# Approximate values from a learned model for possibly hypothetical materials (not first-principles results)

With ML-r²SCAN+rVV10, we obtain for glassy 74SnO2·26ZrO2 (remark: a learned potential made the glass) a per-atom formation energy of -2.23 eV per atom.

Calculations on melt-quenched amorphous Co71Ni12B17 with ML-r2SCAN meta-GGA (remark: a learned potential made the glass) yield a per-atom formation energy of 0.05 eV per atom.

With ML-r²SCAN+rVV10, we obtain for amorphous Se60La30Y10 oxide (remark: a learned potential made the glass) a per-atom formation energy of -2.15 eV per atom.

Calculations on amorphous Zn16Al6S47Te31 with ML-r²SCAN+rVV10 (remark: a learned potential made the glass) yield a per-atom formation energy of -0.31 eV per atom.

With ML-r2SCAN meta-GGA, we obtain for amorphous Co38Nb40B22 (remark: a learned potential made the glass) a per-atom formation energy of -0.10 eV per atom.

With ML-r²SCAN+rVV10, we obtain for glassy 27.3Al2O3-44.8SiO2-12.6B2O3-15.4CaO (mol%) (remark: a learned potential made the glass) a per-atom formation energy of -3.03 eV per atom.

With ML-r²SCAN+rVV10, we obtain for glassy Hf12B70H18 (1.928 g/cm3) (remark: a learned potential made the glass) a per-atom formation energy of -0.12 eV per atom.

Calculations on glassy WO0.498N1.668 with ML-r²SCAN+rVV10 (remark: a learned potential made the glass) yield a per-atom formation energy of -0.89 eV per atom.

Calculations on amorphous In75Y17Ba8 oxide with ML-r²SCAN+rVV10 (remark: a learned potential made the glass) yield a per-atom formation energy of -2.22 eV per atom.

Calculations on melt-quenched amorphous Co33Ni31B36 with ML-r2SCAN meta-GGA (remark: a learned potential made the glass) yield a per-atom formation energy of -0.07 eV per atom.

Calculations on glassy 28.2Li2O-47.4SiO2-24.4TiO2 (mol%) with ML-r²SCAN+rVV10 (remark: a learned potential made the glass) yield a per-atom formation energy of -2.89 eV per atom.

Calculations on glassy Si60N13O15H12 (2.058 g/cm3) with ML-r²SCAN+rVV10 (remark: a learned potential made the glass) yield a per-atom formation energy of -0.64 eV per atom.

With ML-r²SCAN+rVV10, we obtain for glassy 44.2Al2O3-22.5Y2O3-33.3TiO2 (mol%) (remark: a learned potential made the glass) a per-atom formation energy of -3.45 eV per atom.

With ML-r2SCAN meta-GGA, we obtain for melt-quenched amorphous Fe63Co16B9P12 (remark: a learned potential made the glass) a per-atom formation energy of -0.06 eV per atom.

With ML-r²SCAN+rVV10, we obtain for glassy Ge9Sb59Se32 (remark: a learned potential made the glass) a per-atom formation energy of -0.02 eV per atom.

With ML-r²SCAN+rVV10, we obtain for amorphous Si48Ca33Zn19 oxide (remark: a learned potential made the glass) a per-atom formation energy of -2.92 eV per atom.